Surrogate-model predictions

Formula & Space group & Case & Functional & Result \\
\hline
InGaZnO4 & P2/m & Ga on Zn's site next to O on In's site, an ordered alloy & surrogate HSE06 & binding energy associated with Ga_Zn(+1) + O_In(0) → Ga_Zn–O_In(+1) 0.21 eV \\
monoclinic HfO2 & - & one W atom in place of a host Hf atom next to Ni on the Hf sublattice & estimated HSE06 & energy released by the reaction Ni_Hf(-1) + W_Hf(+2) → Ni_Hf–W_Hf(+1) 0.69 eV \\
wurtzite BeO & - & As on O's site next to a vacancy of Be & estimated HSE06 & reaction energy gain for As_O(-1) + v_Be(-2) → As_O–v_Be(-3) -0.54 eV \\
zinc-blende GaAs & - & Te in place of one As atom beside C substituting for Ga & ML-predicted HSE06 & binding energy of the neutral pair 1.12 eV \\
θ-Al2O3 & - & Ga_Al-Zn_Al pair & estimated HSE06 & binding energy (positive if they attract) (Ga_Al(0) + Zn_Al(0) → Ga_Al–Zn_Al(0)) -0.01 eV \\
α-quartz SiO2 & P3221 & substitutional As on the Si site immediately neighbouring Cr at an interstitial site & ML-estimated HSE06 & binding energy (Fermi level at the conduction band's bottom) 0.72 eV \\
CuAu-I ordered InGaAs2 & - & Sn on the In sublattice as a nearest neighbour of a single Al atom replacing In, an ordered alloy & ML-predicted HSE06 & binding energy (positive if they attract) (Al_In(0) + Sn_In(+1) → Al_In–Sn_In(+1)) -0.05 eV \\
wurtzite GaN & P63mc & one In atom in place of a host Ga atom immediately neighbouring the Mo_Ga substitutional defect & ML-predicted HSE06 & neutral binding energy 0.05 eV \\
HfZrO4 & Pc & Ti substituting for Hf directly beside the Sr-on-Hf substitution, an ordered alloy & ML-HSE06 & binding energy associated with Sr_Hf(0) + Ti_Hf(0) → Sr_Hf–Ti_Hf(0) 0.69 eV \\
zinc-blende InP & - & complex of substitutional arsenic on the indium sublattice and the phosphorus vacancy & ML-estimated HSE06 & binding energy of the complex formed via As_In(0) + v_P(0) → As_In–v_P(0) 1.36 eV \\
β-Si3N4 & - & Cd_Si-P_Si complex & ML-predicted HSE06 & complex binding energy with E_F at the valence band's top 0.53 eV \\
bixbyite In2O3 & - & hydrogen atom at an interstitial site beside silicon substituting for indium & surrogate HSE06 & binding energy of the pair in charge state +2 0.3 eV \\
c-Si & - & complex of Pt occupying one Si site and an interstitial Be atom at nearest-neighbour separation & ML-predicted HSE06 & neutral-state association energy 1.22 eV \\
bulk 2H-WSe2 & - & nearest-neighbor pair of a C_i interstitial and S substituting for Se & surrogate HSE06 & energy gain upon S_Se(0) + C_i(+2) → S_Se–C_i(+2) 0.27 eV \\
germanium & - & C atom at an interstitial site beside a S_Ge substitution & ML-HSE06 & binding energy (positive if they attract) (S_Ge(0) + C_i(0) → S_Ge–C_i(0)) 2.15 eV \\
C & Fd-3m & antimony replacing a carbon atom paired with a fluorine interstitial & surrogate HSE06 & binding energy, neutral complex from neutral partners 6.43 eV \\